1. MgTe/Hg0.375Cd0.625Se0.5625Te0.4375 interface grown on CdTe(110): ML-HSE06 with spin–orbit coupling (remark: this method failed a lab check) CBO (Hg0.375Cd0.625Se0.5625Te0.4375 − MgTe) -1.58 eV
2. InAs/In0.1875Al0.8125As0.5Sb0.5 interface grown on GaSb(110): ML-HSE06 with spin–orbit coupling (remark: this method failed a lab check) CBO (In0.1875Al0.8125As0.5Sb0.5 − InAs) 1.21 eV
3. In0.75Ga0.25P/Cd0.3125Mg0.6875S0.0625Se0.9375 interface grown on Zn0.375Cd0.625Se(001): ML-HSE06 with spin–orbit coupling (remark: this method failed a lab check) CBO (Cd0.3125Mg0.6875S0.0625Se0.9375 − In0.75Ga0.25P) 0.36 eV
4. In0.25Ga0.75As0.3125Sb0.6875/InAs interface grown on GaAs(110): ML-HSE06 with spin–orbit coupling (remark: this method failed a lab check) CBO (InAs − In0.25Ga0.75As0.3125Sb0.6875) -0.39 eV